Q: What does ML-r2SCAN give for Ca4Zn4Sb4TeO (space group P63/mmc, no. 194)?
A: The hole mass is 0.28 m_e.

Task: estimate the ML-r2SCAN+rVV10 result for Na24At3IBr20 (space group Cm, no. 8).
Answer: hole mass 2.4 m_e

Q: What does ML-r2SCAN+rVV10 give for Na2Pt(OH)6 (space group P-3)?
A: The hole mass is 4 m_e.

Task: estimate the ML-r2SCAN result for Ba3Sr2Ca3SnMo3S18 (space group P-1).
Answer: hole mass 7 m_e

Q: What does ML-r2SCAN+U give for Rb4AgCl7 (space group C2/m)?
A: The hole mass is 6 m_e.

Task: estimate the ML-r2SCAN+rVV10 result for Ca(NH3)2Br2 (space group Imma, no. 74).
Answer: hole mass 1.8 m_e

Task: estimate the ML-r2SCAN+rVV10 result for Li2CeCuCl8 (space group P-1).
Answer: hole mass 6 m_e

Task: estimate the ML-r2SCAN+rVV10 result for C8H15FN4O3 (space group P-1, no. 2).
Answer: hole mass 11 m_e

Task: estimate the ML-r2SCAN result for La2CuSbO5 (space group Ima2, no. 46).
Answer: hole mass 2.9 m_e

Task: estimate the ML-r2SCAN+rVV10 result for SiAs2P4 (space group Pnma, no. 62).
Answer: hole mass 0.7 m_e

Task: estimate the ML-r2SCAN result for Sc15SiMoO27 (space group P-1, no. 2).
Answer: hole mass 26 m_e

Task: estimate the ML-r2SCAN+U result for CsMo(SO4)2 (space group P-3, no. 147).
Answer: hole mass 15 m_e

Q: What does ML-HSE06 with spin-orbit coupling where it matters, averaged at 300 K give for Tl2InTaS5 (space group Cc, no. 9)?
A: The mean hole mass in HSE06 is 1.1 mₑ.

Task: estimate the ML-r2SCAN+rVV10 result for Np2Tl4Sn4GeI2Cl18 (space group P-1, no. 2).
Answer: hole mass 11 m_e

Q: What does ML-r2SCAN+rVV10 give for Ba11H9N5O6 (space group P-1, no. 2)?
A: The hole mass is 7 m_e.

Q: What does ML-r2SCAN+rVV10 give for Cs2Ba2SrO4 (space group P-3m1)?
A: The hole mass is 2.3 m_e.